Zn3CdTe4 (P-43m, #215), V_Te^×, at the Te-rich extreme
functional: ML-r²SCAN
unrelaxed formation energy: 4.2 eV

NiCo (Pm-3m, #221), V_Co^×, at the Co-rich extreme
functional: ML-r²SCAN
unrelaxed formation energy: 1.8 eV

CoSmGe (Pnma, #62), V_Sm^×, at the Sm-rich extreme
functional: ML-r²SCAN
unrelaxed formation energy: 3.5 eV

Pd2Mo3C (P4_132, #213), V_C^×, at the C-rich extreme
functional: ML-r²SCAN
unrelaxed formation energy: 1.7 eV

SnCdCu2S4 (P4mm, #99), V_Cu^×, at the Cu-rich extreme
functional: ML-r²SCAN
unrelaxed formation energy: 0.7 eV

Si (I4_1/amd, #141), V_Si^×, at the Si-rich extreme
functional: ML-r²SCAN
unrelaxed formation energy: 3.0 eV

CuAs2O6 (C2/c, #15), V_O^×, at the O-rich extreme
functional: ML-r²SCAN
unrelaxed formation energy: 2.6 eV

AlAg2BS4 (I-4, #82), V_S^×, at the S-rich extreme
functional: ML-r²SCAN
unrelaxed formation energy: 4.1 eV

Cu2Si (Pnma, #62), V_Cu^×, at the Cu-rich extreme
functional: ML-r²SCAN
unrelaxed formation energy: 0.6 eV

ScHf3N2S2 (P3m1), neutral Hf vacancy, Hf-rich
functional: ML-r²SCAN
unrelaxed formation energy: 2.5 eV

MgCaSe2 (R3m, #160), V_Mg^×, at the Mg-rich extreme
functional: ML-r2SCAN+rVV10
unrelaxed formation energy: 5 eV

Nb2Zr3C5 (Pmma, #51), V_C^×, at the C-rich extreme
functional: ML-r²SCAN
unrelaxed formation energy: 1.0 eV

BaLaGe3 (I4mm, #107), V_Ba^×, at the Ba-rich extreme
functional: ML-r²SCAN
unrelaxed formation energy: 3.1 eV

W2ZrO8 (P-3m1, #164), V_W^×, at the W-rich extreme
functional: ML-r2SCAN+rVV10
unrelaxed formation energy: 20 eV

La3YB9Ir6C3 (P2_1, #4), V_C^×, at the C-rich extreme
functional: ML-r²SCAN
unrelaxed formation energy: 1.1 eV

skutterudite Ru4SrSb12, V_Sb^×, at the Sb-rich extreme
functional: ML-r²SCAN
unrelaxed formation energy: 3.0 eV

Co2V4C (Fd-3m, #227), v_Co^×, at the Co-rich extreme
functional: ML-r²SCAN
unrelaxed formation energy: 2.1 eV

Cd2Hg15Cs2 (R-3m, #166), V_Cd^×, at the Cd-rich extreme
functional: ML-r²SCAN
unrelaxed formation energy: 0.9 eV

SnHg2SiP4 (I-4, #82), V_Sn^×, at the Sn-rich extreme
functional: ML-r2SCAN+rVV10
unrelaxed formation energy: 4.2 eV

CaGeBi2O6 (R-3, #148), V_Ca^×, at the Ca-rich extreme
functional: ML-r²SCAN
unrelaxed formation energy: 10 eV

GaS (Pnnm), neutral Ga vacancy, Ga-rich
functional: ML-r²SCAN
unrelaxed formation energy: 4.4 eV

Co2YSiN (Cmcm, #63), V_Si^×, at the Si-rich extreme
functional: ML-r²SCAN
unrelaxed formation energy: 4.0 eV

NiB12 (Fm-3m, #225), V_Ni^×, at the Ni-rich extreme
functional: ML-r²SCAN
unrelaxed formation energy: 2.3 eV

Sn2Zr2Ba (I4/mmm, #139), V_Zr^×, at the Zr-rich extreme
functional: ML-r²SCAN
unrelaxed formation energy: 2.0 eV

Rh3S (P4_2/n, #86), V_Rh^×, at the Rh-rich extreme
functional: ML-r²SCAN
unrelaxed formation energy: 0.9 eV

Ni2Mg2Y (I4/mmm, #139), V_Y^×, at the Y-rich extreme
functional: ML-r²SCAN
unrelaxed formation energy: 3.7 eV

Mg12Ru4Ba (Im-3, #204), V_Ba^×, at the Ba-rich extreme
functional: ML-r²SCAN
unrelaxed formation energy: 2.7 eV

Tl2Sb2SeS3 (P-1), neutral S vacancy, S-rich
functional: ML-r2SCAN+rVV10
unrelaxed formation energy: 2.1 eV

BaSi7N10 (Pc, #7), V_Ba^×, at the Ba-rich extreme
functional: ML-r²SCAN
unrelaxed formation energy: 9 eV

Ni2Ti (I4/mmm, #139), V_Ti^×, at the Ti-rich extreme
functional: ML-r²SCAN
unrelaxed formation energy: 3.9 eV

Ag3GeTe4 (Pm-3m, #221), V_Ag^×, at the Ag-rich extreme
functional: ML-r²SCAN
unrelaxed formation energy: 0.7 eV

RhZn13 (C2/m), neutral Zn vacancy, Zn-rich
functional: ML-r²SCAN
unrelaxed formation energy: 0.7 eV